| Formula | Method | Remark | Energy of formation per atom [eV per atom] |
|---|---|---|---|
| As14Se45S41 glass | ML-r2SCAN+D3 | a learned potential made the glass | 0.1 |